Estimates, from a fitted model

# ML-estimated Youngs modulus [GPa]; ML-estimated bulk modulus B [GPa]; ML-estimated highest phonon frequency [cm^-1]; ML-estimated mean atomic volume [Å³]
PrSr: 25.0 19 99.3 44.1
La0.7Ho2.3NbO7: 194 140 851 13.51
Li0.97Mo0.03B66: 409 190 1213 7.54
Ce0.9Gd0.1Fe2Si2: 180 120 428 16.04
Pd0.7F0.3: 99 140 319 13.72
Hf3Sc2Pt3C2 [No. 225]: 207 200 587 15.83
LaZr0.1Ni4.9: 161 140 289 14.47
Ti0.52Ta0.48C: 525 290 694 10.63
Ti0.24V2.76: 109 160 311 14.11
Li8Zn2Si3 [No. 161]: 79 39 442 15.50
ordered Ta0.5Nb0.5CrO2S2: 131 80 668 15.02
Ca3Ga2N4: 172 120 687 13.91
Cu3Sn5: 83 72 186 20.6
BaCdPb3S5: 59 45 268 26.3
Pm4MoWS10: 94 78 431 20.9
AlCo2N: 271 210 579 10.00
Fe3.54Ge0.46N0.86: 195 170 608 10.89
Cr0.8Ti0.2C: 380 270 750 8.93
BFe3N: 292 220 911 9.14
Rb2NiH4Se2O10: 40.3 29 2004 13.45
Rh3ZrSn2C2: 153 160 680 14.88
Ta0.54Fe0.27Cr0.03Al0.16: 251 220 379 15.35
Ge0.8Co6.32Mn0.792Ca0.088: 198 170 308 11.73
Ba3Ir(HfN)3: 98 80 583 21.8